crystal; space group; method; ε(0)
Gd2TmOsO7; P2_13; ML-PBEsol+U; 24.7
Ho(OH)2I; Pnma; ML-r²SCAN+rVV10 and HSE06; 10.2
LiInSb4; Pnma; ML-r²SCAN+rVV10; 22.1
Ca2AcSbO6; P2_1/c; ML-r²SCAN+U and HSE06; 19.6
Tl4SiS4; Cc; ML-r²SCAN and r²SCAN+rVV10; 24.6
RbBaNa7Ca7P8O32; P-1; ML-r²SCAN+U and HSE06; 10.2
Na3Y(BO3)2; P21/c; ML-r²SCAN+D4; 8.7
RuFeO(AlO3); Pnma; ML-r²SCAN+U and HSE06; 16.2
SrAcAlTiO6; F-43m; ML-r²SCANh; 34.1
ZnMnCr2O6; R3; ML-r²SCAN+U and HSE06; 13.5
K2RbGe3F9; P1; ML-r2SCAN; 7.8
C14H14N4O6; P-1; ML-HSE06; 4.31
NbVO5; Cc; ML-r²SCAN+U+rVV10; 27.2
GeTaO4; Pmmn; ML-r²SCAN+U, with HSE06's ε∞; 30.0
cubic Cr3B7O13I boracite; -; ML-r²SCAN+U and HSE06; 10.8
MgInMoO4; Imma; ML-r²SCAN+U and HSE06; 8.9
BaZr(BO3)2; R-3; ML-r2SCAN; 13.7
CsTlTe2; I4/mcm; ML-r²SCAN and r²SCAN+rVV10; 11.8
LiCrB2HO6; P-1; ML-r²SCAN+U and HSE06; 9.0
Y16Mo15O48Te; P-1; ML-r²SCAN+U and HSE06; 18.4
CaLaCoTiO6; Pc; ML-r²SCAN+U, with HSE06's ε∞; 29.8
TlSr2MnO5; P4/mmm; ML-r²SCAN+U and HSE06; 19.7
KLi6VO6; P-1; ML-r²SCAN and HSE06; 9.0
GaAsO4; P31m; ML-HSE06; 5.48
HoTa2FeF16; Fmmm; ML-r²SCAN and HSE06; 7.2
Sr3WO6; R-3; ML-r2SCAN; 13.0
Mo2Se3S; P-6m2; ML-r²SCAN and r²SCAN+rVV10; 13.0
Ba3GdY2F15; P-1; ML-r2SCAN; 10.4
Ca4N2Se; Cmcm; ML-r2SCAN; 20.7
Cd2Si7O16; P-4b2; ML-HSE06; 5.41
SrCa(BO3)F; Cm; ML-r2SCAN; 9.6
CaNb4Tl2Cl2O19; Cm; ML-r2SCAN; 31.4